Estimated by a model fitted to DFT

{"formula": "beta-Ga2O3", "case": "nearest-neighbour pair of one Sb atom in place of a host Ga atom and Fe occupying one Ga site", "xc": "ML-predicted HSE06", "pair binding energy (Fe_Ga(0) + Sb_Ga(0) → Fe_Ga–Sb_Ga(0)) [eV]": 0.11}